Compound, Space group, System, Functional, Remark, Defect formation enthalpy at mid-gap EF under the growth conditions most favourable to the defect [eV]
ThPI, "R-3m, No. 166", strontium on the iodine site (SrI), "an ML model of the study of a defect (r2SCAN+rVV10, against HSE06's band edges)", further charges may be stable, 1.62
Ti7GeO16, Immm, Ga on Ti's site, "an ML model of the study of a defect (r2SCAN, against HSE06's band edges)", further charges may be stable, 0.43